{"compound": "GaN channel with an a-Lu0.6Si0.4O1.7 dielectric", "method": "ML-r²SCAN with hybrid band edges", "remark": "a learned potential made the glass; this method failed a lab check", "band offset CBM(Lu0.6Si0.4O1.7) − CBM(GaN) [eV]": 2.52}
{"compound": "GaN channel with an a-Be0.5Tm0.5O1.71N0.19 dielectric", "method": "ML-r²SCAN with hybrid band edges", "remark": "a learned potential made the glass; this method failed a lab check; 4f levels left out", "band offset CBM(Be0.5Tm0.5O1.71N0.19) − CBM(GaN) [eV]": 1.87}
{"compound": "amorphous B0.7Dy0.3O1.5 on monolayer WSe2", "method": "ML-r²SCAN with hybrid band edges", "remark": "a learned potential made the glass; this method failed a lab check; 4f levels left out", "band offset CBM(B0.7Dy0.3O1.5) − CBM(WSe2) [eV]": 2.40}
{"compound": "amorphous Ga1O1.09N0.27 on monolayer WS2", "method": "ML-r²SCAN with hybrid band edges", "remark": "a learned potential made the glass; this method failed a lab check", "band offset CBM(Ga1O1.09N0.27) − CBM(WS2) [eV]": -0.26}
{"compound": "GaN channel with an a-Y0.6Ta0.4S1.9 dielectric", "method": "ML-r²SCAN with hybrid band edges", "remark": "a learned potential made the glass; this method failed a lab check", "band offset CBM(Y0.6Ta0.4S1.9) − CBM(GaN) [eV]": 0.87}
{"compound": "SiGe channel with an a-Mg2Y2O5 dielectric", "method": "ML-r²SCAN with hybrid band edges, after melting in r²SCAN", "remark": "this method failed a lab check", "band offset CBM(Mg2Y2O5) − CBM(SiGe) [eV]": 1.99}
{"compound": "1L-MoTe2 channel with an a-Y0.8Si0.2O1.6 dielectric", "method": "ML-r²SCAN with hybrid band edges", "remark": "a learned potential made the glass; this method failed a lab check", "band offset CBM(Y0.8Si0.2O1.6) − CBM(MoTe2) [eV]": 2.83}
{"compound": "amorphous Pr0.6Tb0.4O1.5 on Si", "method": "ML-r²SCAN with hybrid band edges", "remark": "a learned potential made the glass; this method failed a lab check; 4f levels left out", "band offset CBM(Pr0.6Tb0.4O1.5) − CBM(Si) [eV]": 1.59}
{"compound": "amorphous Ge0.5Ta0.5O1.93N0.21 on monolayer MoS2", "method": "ML-r²SCAN with hybrid band edges", "remark": "a learned potential made the glass; this method failed a lab check", "band offset CBM(Ge0.5Ta0.5O1.93N0.21) − CBM(MoS2) [eV]": 1.16}
{"compound": "4H-SiC channel with an a-Zn0.6Ba0.4O dielectric", "method": "ML-r²SCAN with hybrid band edges", "remark": "a learned potential made the glass; this method failed a lab check", "band offset CBM(Zn0.6Ba0.4O1) − CBM(4H-SiC) [eV]": -0.91}
{"compound": "1L-MoTe2 channel with an a-Zr0.8Si0.2O1.71N0.19 dielectric", "method": "ML-r²SCAN with hybrid band edges", "remark": "a learned potential made the glass; this method failed a lab check", "band offset CBM(Zr0.8Si0.2O1.71N0.19) − CBM(MoTe2) [eV]": 1.25}
{"compound": "4H-SiC channel with an a-Si0.9Y0.1O1.95 dielectric", "method": "ML-r²SCAN with hybrid band edges", "remark": "a learned potential made the glass; this method failed a lab check", "band offset CBM(Si0.9Y0.1O1.95) − CBM(4H-SiC) [eV]": 2.74}
{"compound": "1L-WS2 channel with an a-Zr0.7Mg0.3O1.7 dielectric", "method": "ML-r²SCAN with hybrid band edges", "remark": "a learned potential made the glass; this method failed a lab check", "band offset CBM(Zr0.7Mg0.3O1.7) − CBM(WS2) [eV]": 2.06}
{"compound": "GaN channel with an a-SmLuO3 dielectric", "method": "ML-r²SCAN with hybrid band edges", "remark": "a learned potential made the glass; this method failed a lab check; 4f levels left out", "band offset CBM(SmLuO3) − CBM(GaN) [eV]": 1.28}
{"compound": "1L-MoS2 channel with an a-P0.7Zn0.3O2.05 dielectric", "method": "ML-r²SCAN with hybrid band edges", "remark": "a learned potential made the glass; this method failed a lab check", "band offset CBM(P0.7Zn0.3O2.05) − CBM(MoS2) [eV]": 2.39}
{"compound": "GaN channel with an a-Ta0.8Si0.2O1.6 dielectric", "method": "ML-r²SCAN with hybrid band edges", "remark": "a learned potential made the glass; this method failed a lab check", "band offset CBM(Ta0.8Si0.2O1.6) − CBM(GaN) [eV]": 1.39}